Rough figures, taken from calculations and perturbed at random

Formula; Symmetry; Case; Theory; Remark; Result
m-ZrO2; -; F(i)-N(O) pair; approximate HSE06; "N_O–F_i(+4) can rearrange into a lower defect; the host may rearrange around N_O–F_i(+4); N_O–F_i(+3) can rearrange into a lower defect; the host may rearrange around N_O–F_i(+3); N_O–F_i can rearrange into a lower defect"; ε(4+/3+) − Ev 0.86 eV
monoclinic HfO2; P21/c; interstitial H next to interstitial N; approximate HSE06; "H_i–N_i(-2) can rearrange into a lower defect; the host may rearrange around H_i–N_i(-2); the host may rearrange around H_i–N_i(-4); H_i–N_i(-4) may not be converged; H_i–N_i can rearrange into a lower defect"; ε(2-/4-) − Ev 5.21 eV